Neural-network predictions for materials that may not exist (not simulated directly):

Calculations on ordered GeTe0.5Se0.5 (R3m, rhombohedral) with ML-r2SCAN+rVV10 yield a hole effective mass of 0.33 mₑ. With ML-r2SCAN+U, we obtain for the calcium thulium nickel oxide CaTm2NiO5 (C2, monoclinic) a hole effective mass of 2.70 mₑ. With ML-HSE06 with spin-orbit coupling where it matters, averaged at 300 K, over all directions, we obtain for the bismuth rhodium fluoride BiRhF6 (R-3, rhombohedral) a ⟨mh*⟩ (HSE06) of 4.7 mₑ. Calculations on GeBSbPS3 (P1, triclinic) with ML-r2SCAN+rVV10 yield a hole effective mass of 0.81 mₑ. With ML-r2SCAN+U, we obtain for PbMnReO6 (Cccm) a hole effective mass of 2.27 mₑ. With ML-r2SCAN+rVV10, we obtain for Te10H6N2O4 (P-1, triclinic) a hole effective mass of 0.70 mₑ. Calculations on the lithium zinc aluminum fluoride LiZnAlF6 (R3, rhombohedral) with ML-r2SCAN yield a hole effective mass of 7.9 mₑ. Calculations on the silver dysprosium sulfide AgDy5S8 (C2, monoclinic) with ML-r2SCAN+rVV10 yield a hole effective mass of 1.09 mₑ. Calculations on MnV6O5F19 (P1, triclinic) with ML-r2SCAN+U+rVV10 yield a hole effective mass of 11.5 mₑ. Calculations on Ge6H9ClN4O (P-1, triclinic) with ML-r2SCAN+rVV10 yield a hole effective mass of 3.4 mₑ. With ML-r2SCAN, we obtain for the magnesium copper hydride Mg3CuH5 (I4/mcm, tetragonal) a hole effective mass of 0.67 mₑ. Calculations on the francium europium bromide Fr2EuBr4 (I4/mmm, tetragonal) with ML-r2SCAN+rVV10 yield a hole effective mass of 21.8 mₑ. With ML-r2SCAN, we obtain for the magnesium tantalum oxide Mg3TaO5 (Cm, monoclinic) a hole effective mass of 2.23 mₑ. With ML-r2SCAN+rVV10, we obtain for RbScSiS4 (P2_1, monoclinic) a hole effective mass of 1.43 mₑ. With ML-r2SCAN, we obtain for ZrAsO4 (Cm) a hole effective mass of 3.7 mₑ. With ML-r2SCAN, we obtain for K2CuAsSe4 (Fddd, orthorhombic) a hole effective mass of 1.76 mₑ. With ML-r2SCAN, we obtain for the potassium ruthenium oxide K3RuO3 (Cmcm, orthorhombic) a hole effective mass of 23.0 mₑ. Calculations on Sr2NdCu2NbO8 (I4/mcm, tetragonal) with ML-r2SCAN yield a hole effective mass of 0.62 mₑ. Calculations on the indium platinum cobalt oxide InPtCoO6 (C2/c, monoclinic) with ML-r2SCAN+U yield a hole effective mass of 4.0 mₑ. With an ML model of a calculation of effective masses (r2SCAN on HSE06's structure, without spin-orbit coupling), we obtain for Na3PS4 (Pmn2_1, orthorhombic) a mean hole effective mass mh* of 2.27 mₑ. With ML-r2SCAN+U+rVV10, we obtain for Nb3NiBi3WO16 (Imma, orthorhombic) a hole effective mass of 2.82 mₑ. Calculations on YAl3Si6P4N8 (Cm, monoclinic) with ML-r2SCAN, averaged at 300 K, over all directions yield a mean hole effective mass mh* of 1.44 mₑ. With ML-r2SCAN+U, we obtain for LiCaMg2Ni2PO8 (P-1, triclinic) a hole effective mass of 6.0 mₑ. Calculations on AlThF7 (P212121) with ML-r2SCAN yield a hole effective mass of 13.9 mₑ. With ML-r2SCAN+U+rVV10, we obtain for the cesium lead magnesium chloride CsPbMgCl6 (P2/c, monoclinic) a hole effective mass of 7.9 mₑ. Calculations on Sr3Ga2As4 (C2/c) with ML-r2SCAN+rVV10 yield a hole effective mass of 0.319 mₑ. With ML-r2SCAN, we obtain for KMgAl3Si2F20 (Amm2) a hole effective mass of 15.3 mₑ. With ML-r2SCAN, we obtain for Ni(HSeO3)2 (P2_1/c, monoclinic) a hole effective mass of 6.3 mₑ. With ML-r2SCAN+rVV10, we obtain for the rubidium actinium titanium sulfide RbAcTiS4 (P2_1/m, monoclinic) a hole effective mass of 1.27 mₑ. With ML-r2SCAN, we obtain for PtSn(PO4)2 (C2/m, monoclinic) a hole effective mass of 5.7 mₑ. Calculations on SrV2F8 (I422) with ML-r2SCAN yield a hole effective mass of 24.2 mₑ. With ML-r2SCAN+rVV10, we obtain for the francium potassium cadmium arsenide FrK2Cd3As3 (Pnma, orthorhombic) a hole effective mass of 0.54 mₑ.